CuK2P4O12 (space group Cc, no. 9), (010) facet, from the bulk band edges by ML-HSE06 -> ionisation energy 8.99 eV
RbKZnPb (space group Amm2), (012) surface, from the bulk band edges by ML-r2SCAN -> ionisation energy 2.43 eV
Cs2FeO4 (space group Pnma), (100) surface, from the bulk band edges by ML-HSE06 -> ionisation energy 5.78 eV
MgRb4Br6 (space group R-3c, no. 167), (10-11) facet, from the bulk band edges by ML-HSE06 -> ionisation energy 6.48 eV
Rb2Ca3S4O16 (space group P2_1/c, no. 14), (100) facet, from the bulk band edges by ML-HSE06 -> ionisation energy 8.18 eV
cubic Ni-I boracite (Ni3B7O13I), (311) facet, from the bulk band edges by ML-r2SCAN -> ionisation energy 7.04 eV
Ge5Te4S (space group Imm2, no. 44), (121) facet, from the bulk band edges by ML-HSE06 -> ionisation energy 4.48 eV
RuIn2O5 (space group P-1, no. 2), (011) facet, from the bulk band edges by ML-r2SCAN -> ionisation energy 5.44 eV
C13H14Cl2N2Tl (space group P2_1/m, no. 11), (10-1) facet, from the bulk band edges by ML-r2SCAN+rVV10 -> ionisation energy 5.74 eV
RaSr4O5 (space group I4/m, no. 87), (001) facet, from the bulk band edges by ML-HSE06 -> ionisation energy 4.16 eV
TiCa2O4 (space group Pbam, no. 55), (111) facet, from the bulk band edges by ML-HSE06 -> ionisation energy 5.60 eV
Ra3V4O13 (space group C2/c), (110) surface, from the bulk band edges by ML-HSE06 -> ionisation energy 7.69 eV